1. TaN(11-20) (P-62m)/SiS2(010) (Ibam): ML-r²SCAN+rVV10 with HSE06 band edges (remark: this method failed a lab check) electron barrier height 2.51 eV
2. Ba3Tl2O6 in I4/mmm, (103) surface, from the bulk band edges: ML-HSE06 hybrid DFT IP 4.32 eV
3. barium hafnium oxide (Ba3Hf2O7) in Fmm2, #42, (010) surface, from the bulk band edges: ML-HSE06 hybrid DFT IP 4.55 eV
4. Ba3P2Se8 in P2_1/c, #14, N_Se center: ML-r²SCAN+rVV10 with HSE06 band edges (remark: further charges may be stable) transition level ε(0/-) measured from the VBM 0.58 eV